Predictions of a model fitted to DFT for materials that may not exist (not first-principles results).

formula & space group & functional & electronic dielectric constant \\
\hline
Ba$_2$ScInSi$_2$Se$_8$ & Cmc2$_1$, #36 & ML-hybrid DFT (HSE06) & 6.1 \\